Predictions of a model fitted to DFT for real and hypothetical materials (not simulated directly).

| Compound | Method | Remark | n-type Schottky barrier height [eV] |
|---|---|---|---|
| I41/amd Sn(101) on Pbca ErP(100) | ML-r2SCAN+rVV10 with HSE06 band edges | this method failed a lab check; 4f levels left out | -0.09 |
| GeS (100) (Pnma) contacted by V5Si3 (110) (I4/mcm) | ML-r2SCAN+rVV10 with HSE06 band edges | this method failed a lab check | 0.65 |
| Pnma PtSi(011) on R-3 CrGeTe3(0001) | ML-r2SCAN+rVV10 with HSE06 band edges | this method failed a lab check | 0.21 |
| LaGaO3 (100) (Pnma) contacted by HfGe2 (021) (Cmcm) | ML-r2SCAN+rVV10 with HSE06 band edges | this method failed a lab check | 1.77 |
| MoS2 (0001) (P63/mmc) contacted by NbIr3 (100) (Pm-3m) | ML-r2SCAN+rVV10 with HSE06 band edges | this method failed a lab check | 0.61 |
| RuAs2 (001) (Pnnm) contacted by CoPt (001) (P4/mmm) | ML-r2SCAN+rVV10 with HSE06 band edges | this method failed a lab check | 0.56 |
| Li3P (0001) (P63/mmc) contacted by V3Sn (100) (Pm-3n) | ML-r2SCAN+rVV10 with HSE06 band edges | this method failed a lab check | -0.01 |
| AlSb (110) (F-43m) contacted by Pd4Se (100) (P-421c) | ML-r2SCAN+rVV10 with HSE06 band edges | this method failed a lab check | 0.96 |
| Ba3P2O8 (01-15) (R-3m) contacted by SrNbO3 (100) (Pnma) | ML-r2SCAN+rVV10 with HSE06 band edges | this method failed a lab check | 1.67 |
| AlF3 (0001) (R-3c) contacted by Ta2N (11-2-1) (P-31m) | ML-r2SCAN+rVV10 with HSE06 band edges | this method failed a lab check | 3.09 |
| P63/mmc Ti2AlC(0001) on R-3m GeSb2Te4(0001) | ML-r2SCAN+rVV10 with HSE06 band edges | this method failed a lab check | -0.16 |
| SrCaGe (001) (Pnma) contacted by SrSn2As2 (0001) (R-3m) | ML-r2SCAN+rVV10 with HSE06 band edges | this method failed a lab check | 0.65 |
| ZrSiO4 (100) (I41/amd) contacted by VN (100) (Fm-3m) | ML-r2SCAN+rVV10 with HSE06 band edges | this method failed a lab check | 1.71 |
| R-3m Ti5Al2C3(0001) on C2/c SnNb2O6(100) | ML-r2SCAN+rVV10 with HSE06 band edges | this method failed a lab check | 0.36 |
| TiO2 (101) (P42/mnm) contacted by LaNi2 (110) (Fd-3m) | ML-r2SCAN+rVV10 with HSE06 band edges | this method failed a lab check | 0.41 |
| Pm-3m PrHg(110) on R-3c AlF3(01-12) | ML-r2SCAN+rVV10 with HSE06 band edges | this method failed a lab check; 4f levels left out | 2.26 |
| InGaAs2 (100) (P-4m2) [zincblende (110)] contacted by LaZn (110) (Pm-3m) | ML-r2SCAN+rVV10 with HSE06 band edges | this method failed a lab check | -0.08 |
| ZnSe (110) (F-43m) contacted by NbAs2 (10-1) (C2/m) | ML-r2SCAN+rVV10 with HSE06 band edges | this method failed a lab check | 1.18 |
| ZnS (111)A (F-43m) contacted by Ni3Ge (110) (Pm-3m) | ML-r2SCAN+rVV10 with HSE06 band edges | this method failed a lab check | 1.64 |
| BaSi2O5 (100) (Pnma) contacted by Au (110) (Fm-3m) | ML-r2SCAN+rVV10 with HSE06 band edges | this method failed a lab check | 3.73 |
| Ba2ZrO4 (001) (I4/mmm) contacted by B13C2 (01-15) (R-3m) | ML-r2SCAN+rVV10 with HSE06 band edges | this method failed a lab check | 0.66 |
| Y2Ti2O7 (100) (Fd-3m) contacted by Nb (100) (Im-3m) | ML-r2SCAN+rVV10 with HSE06 band edges | this method failed a lab check | 0.49 |
| BaB2Se6 (001) (Cmce) contacted by Ti5Al2C3 (0001) (R-3m) | ML-r2SCAN+rVV10 with HSE06 band edges | this method failed a lab check | 1.19 |
| Bi2Te3 (0001) (R-3m) contacted by CuAu3 (100) (Pm-3m) | ML-r2SCAN+rVV10 with HSE06 band edges | this method failed a lab check | -0.71 |